Learned estimates of DFT results for possibly hypothetical materials.

[ML-r2SCAN with HSE06 band edges] MgZn3O4 in I-42m, O on Zn's site (remark: further charges may be stable): E(+1/0) - E_VBM = 1.1 eV
[ML-r2SCAN+rVV10 with HSE06 band edges] CuInP2Se6 (CIPSe) in P-31c, substitutional F on the Se site (remark: further charges may be stable): E(+1/0) - E_VBM = 0.7 eV
[ML-r2SCAN with HSE06 band edges] CaCO3 in P-1, O on C's site (remark: further charges may be stable): E(+1/0) - E_VBM = 1.4 eV
[ML-HSE06] LiAlS2 (lithium aluminum disulfide) in I-42d, substitutional Ca on the Li site (remark: further charges may be stable): E(+1/0) - E_VBM = 4.2 eV
[ML-HSE06] AgIn3P2Se2 in P-4m2, substitutional Sr on the Ag site (remark: further charges may be stable): E(+1/0) - E_VBM = 0.9 eV
[ML-HSE06] MoOS in P-6m2, vacancy on the Mo sublattice (remark: further charges may be stable): E(+1/0) - E_VBM = 0.3 eV
[ML-r2SCAN with HSE06 band edges] SrPbTi2O6 in P4/mmm, vacancy on the Pb sublattice (remark: further charges may be stable): E(+1/0) - E_VBM = 0.4 eV
[ML-HSE06] Y2Hf2O5Se2 in I4/mmm, vacancy on the O sublattice (remark: further charges may be stable): E(+1/0) - E_VBM = 1.4 eV
[ML-HSE06] CaGa2As2 in R-3m, substitutional Ge on the As site (remark: further charges may be stable): E(+1/0) - E_VBM = 0.0 eV
[ML-HSE06] TlAlGeO4 in Imm2, vacancy on the O sublattice (remark: further charges may be stable): E(+1/0) - E_VBM = 1.8 eV
[ML-HSE06] ordered Cd0.25Zn0.75S in I-42m, Zn-on-S antisite defect (remark: further charges may be stable): E(+1/0) - E_VBM = 2.0 eV
[ML-HSE06] Rb3Sb (rubidium antimonide) in P6_3/mmc, H at an interstitial site (remark: further charges may be stable): E(+1/0) - E_VBM = 0.6 eV
[ML-HSE06] MgSe2 in Pa-3, substitutional F on the Se site (remark: further charges may be stable): E(+1/0) - E_VBM = 0.3 eV
[ML-r2SCAN with HSE06 band edges] LaCuS2 in P21/c, Mg on Cu's site (remark: further charges may be stable): E(+1/0) - E_VBM = 2.2 eV
[ML-r2SCAN with HSE06 band edges] BaZn2As2 in P-3m1, Zn self-interstitial (remark: further charges may be stable): E(+1/0) - E_VBM = 0.6 eV
[ML-HSE06] CaSc2S4 in Pnma, substitutional Pm on the Ca site (remark: further charges may be stable; 4f levels left out): E(+1/0) - E_VBM = 2.2 eV
[ML-r2SCAN with HSE06 band edges] BaSnO3 (barium stannate) in Pm-3m, substitutional Tb on the Ba site (remark: further charges may be stable; 4f levels left out): E(+1/0) - E_VBM = 2.5 eV
[ML-DD-RSH-CAM] ordered W0.5Mo0.5S2 in Cmm2, vacancy on the S sublattice (remark: further charges may be stable): E(+1/0) - E_VBM = 0.3 eV
[ML-HSE06] SrSiN2 in P2_1/c, substitutional Se on the N site (remark: further charges may be stable): E(+1/0) - E_VBM = 3.1 eV
[ML-HSE06] Be3Si5Ag6P20 in Cm, Si-on-Be antisite defect (remark: further charges may be stable): E(+1/0) - E_VBM = 0.9 eV
[ML-DD-RSH-CAM] SnTaO4 in P2/c, vacancy on the O sublattice (remark: further charges may be stable): E(+1/0) - E_VBM = 2.0 eV
[ML-r2SCAN with HSE06 band edges] Li8Ta2O9 in P-1, substitutional Dy on the Li site (remark: further charges may be stable; 4f levels left out): E(+1/0) - E_VBM = 5.0 eV
[ML-HSE06] NaBaAlWO6 in P4/nmm, O self-interstitial (remark: further charges may be stable): E(+1/0) - E_VBM = 1.0 eV
[ML-HSE06] Ir2S3 (iridium(III) sulfide) in Pbcn, H at an interstitial site (remark: further charges may be stable): E(+1/0) - E_VBM = 1.4 eV
[ML-r2SCAN with HSE06 band edges] ZnSiSbP in Cc, vacancy on the Si sublattice (remark: further charges may be stable): E(+1/0) - E_VBM = 0.3 eV
[ML-r2SCAN+rVV10 with HSE06 band edges] Ag2In2SeS3 in C2, F on Se's site (remark: further charges may be stable): E(+1/0) - E_VBM = 1.3 eV
[ML-r2SCAN+rVV10 with HSE06 band edges] YBiSe3 in P2_1/m, substitutional vanadium on the Y site (remark: further charges may be stable): E(+1/0) - E_VBM = 0.3 eV
[ML-HSE06] alpha-cuprous aluminum tetrachloride, substitutional Cr on the Cu site (remark: further charges may be stable): E(+1/0) - E_VBM = 1.7 eV
[ML-r2SCAN+rVV10 with HSE06 band edges] KCdSb in P4/nmm, substitutional O on the Sb site (remark: further charges may be stable): E(+1/0) - E_VBM = 0.3 eV
[ML-HSE06] InSb (indium antimonide) in F-43m, substitutional W on the Sb site (remark: further charges may be stable): E(+1/0) - E_VBM = 0.1 eV
[ML-HSE06] LiBS2 (lithium metathioborate) in Pna2_1, vacancy on the S sublattice (remark: further charges may be stable): E(+1/0) - E_VBM = 2.1 eV
[ML-HSE06] Ag2CdSnSeS3 in Cm, substitutional Sr on the Ag site (remark: further charges may be stable): E(+1/0) - E_VBM = 1.1 eV